Estimated by a model fitted to DFT

crystal & theory & remark & work of separation [J/m²] \\
\hline
B2 PrHg(111) on a tetragonal Ag4SiO4(110) substrate & surrogate r2SCAN+rVV10 & this method failed a lab check: work of separation & 2.8 \\
cubic GaSb(100) on a tetragonal Ba2ZnN2(001) substrate & surrogate r2SCAN+rVV10 & - & 1.45 \\